Machine-learning estimates, not calculations

compound & system & theory & migration barrier [eV] \\
\hline
θ-Al$_2$O$_3$ & vacancy-mediated arsenic diffusion on the oxygen sublattice, q=-1 & surrogate r2SCAN & 4.15 \\